Surrogate-model predictions

We ran ML-predicted HSE06 on Al on Hf's site next to interstitial Fe in monoclinic HfO2 (remark: shallow levels aren't counted) and found that its 0/-1 thermodynamic level (from VBM) is 4.03 eV.
When Mg on Hf's site next to interstitial Li in Hf0.5Zr0.5O2 in hafnia's polar orthorhombic form, with Hf and Zr in alternate (001) planes is calculated with ML-HSE06 (remark: shallow levels aren't counted), the E(+1/-1) − E_VBM is 0.91 eV.